Within ML-DFT (r2SCAN), yttrium bismuth gallium oxide (Y2BiGaO7) (space group #2) is found to have a heat of formation of -2.6 eV/atom.
Ta4AlTi (space group P4/mmm) was studied in ML-DFT (r2SCAN), where its estimated E_gap equals 0.0 eV.